Machine-learning estimates for possibly hypothetical materials

We ran ML-r2SCAN with HSE06 band edges on Ti2N/3C-SiC (110) (remark: this method failed a lab check) and found that its electron barrier is 0.5 eV. When the (010) surface of GeHfO4 [Cmcm] is calculated with ML-DFT-PBEsol, the ionization energy is 8.0 eV. When the monoclinic Co2MgMoP2(1 0 1) surface [P2_1/m, #11] is calculated with ML-DFT (r2SCAN), the surface energy is 1.8 J/m². We ran ML-r2SCAN+rVV10 on monolayer α-In2Se3 (octahedral In down) on ZrTe2 and found that its unrelaxed work of separation is 0.3 J/m². We ran ML-DFT (r2SCAN) on the monoclinic Hf2Nb3Pd18Zr(2 0 -1) surface [C2/m, #12] and found that its surface energy is 1.9 J/m². When orthorhombic As6Pd2Pt [Pca2_1, #29] is calculated with ML-DFT (r2SCAN), the bulk modulus is 133 GPa. We ran ML-r2SCAN+rVV10 with HSE06 band edges on ML GeSe in contact with CuZn (110) (remark: this method failed a lab check) and found that its electron barrier is 1.0 eV. When the orthorhombic Al2GeHf(0 0 1) surface [Amm2, #38] is calculated with ML-RPBE, the adsorption energy of N by RPBE is -0.7 eV. We ran ML-r2SCAN+rVV10 with HSE06 band edges on Fm-3m HfO2(110) on P-3m1 Ba5Ta4O15(0001) and found that its valence offset (film less substrate) is 1.1 eV. We ran ML-r2SCAN+U on triclinic Hf6Mn3Ni3O30Sc2Si3 [P-1, #2] (at 300 K) and found that its isotopically pure lattice thermal conductivity is 4 W/(m K). We ran ML-r2SCAN on a learned potential's paths on Ba migration by the vacancy mechanism in BaLa5B2IrOsPt [P63mc] (path: the easiest) and found that its migration barrier is 0.9 eV. When cubic Au3Sb4Y3 [I-43d, #220] is calculated with ML-r2SCAN+rVV10, the hole mass is 1.3 m_e. We ran ML-DFT (r2SCAN) on the rhombohedral CaO8Sr2V2(01-15) surface [R-3m, #166] (from the bulk band edges) and found that its ionization energy is 7.1 eV. When the orthorhombic IOY(1 1 2) surface [Pmmn, #59] is calculated with ML-r2SCAN+rVV10, the ionization energy is 5.9 eV. We ran ML-DFT (r2SCAN) on Ag11BaV12F72 [C2/m] and found that its estimated band gap is 0.0 eV. We ran ML-r2SCAN+rVV10 on triclinic H12O2S4Si10W [P-1, #2] and found that its formation energy is -0.4 eV per atom. We ran ML-DFT (r2SCAN) on the hexagonal Au4BaCs(10-11) surface [P6/mmm, #191] and found that its surface energy is 0.4 J/m². We ran ML-DFT (r2SCAN) on trigonal MgZn4 [P321, #150] and found that its bulk modulus is 72 GPa. We ran ML-DFT (r2SCAN) on Zr3Co/a-ZrO2, with 4.5 O/nm² at the interface (remark: a learned potential made the glass) and found that its unrelaxed work of separation is 3.8 J/m². We ran ML-DFT (r2SCAN) on Y2Pt2Ge [C2/c] and found that its estimated band gap is 0.0 eV. When Nb3V/a-Al2O3, with 4.5 O/nm² at the interface is calculated with ML-DFT (r2SCAN) (remark: a learned potential made the glass; this method failed a lab check), the effective work function is 4.1 eV. When amorphous Ta57Nb29Al14 oxide is calculated with ML-r2SCAN with HSE06's shift (remark: a learned potential made the glass; this method failed a lab check), the estimated Tauc gap is 4.4 eV. We ran ML-DFT (r2SCAN) on hexagonal Ga3In2O9Sm [P6_3cm, #185] (remark: 4f levels left out) and found that its estimated band gap is 2.6 eV. When RbGa(NH2)4 [P4/n] is calculated with ML-hybrid DFT (HSE06), the estimated band gap is 4.7 eV. When the point defect V_Mg in monoclinic Be8GaMg7S16 [P2, #3] (in the growth that favours it most) is calculated with ML-r2SCAN+rVV10 with HSE06 band edges (remark: further charges may be stable), the formation energy with Fermi level in mid gap is 0.4 eV. We ran ML-DFT (r2SCAN) on a neutral N vacancy in ZrMo3N6 [P63/mcm] (N-rich) and found that its formation energy is 0.3 eV. When Si0.6Y0.29Sc0.11O1.543N0.171 glass is calculated with ML-DFT (r2SCAN) (remark: a learned potential made the glass), the formation energy is -3.1 eV/atom. We ran ML-DFT (r2SCAN) on Pd5Zn4Ta [R-3m] and found that its formation energy is -0.5 eV per atom. When orthorhombic Cu2Hf2Mn [Cmcm, #63] is calculated with ML-DFT (r2SCAN), the plasma frequency is 3.2 eV. When 62ZnO-23SiO2-15SnO2 glass (mol%) is calculated with ML-r2SCAN+rVV10 (remark: a learned potential made the glass), the density is 4.9 g/cm³. We ran ML-r2SCAN with HSE06 band edges on the point defect Ge_Al in hexagonal Al2BaO4 [P6_3, #173] (in the growth that favours it most) (remark: further charges may be stable) and found that its formation energy with Fermi level in mid gap is 0.0 eV. We ran ML-DFT (r2SCAN) on amorphous SiO2/HfO2 with an oxide layer of 75% Ge and 25% Rb (remark: a learned potential made the glass; this method failed a lab check; the HfO2 is largely crystalline) and found that its threshold shift is -0.70 V.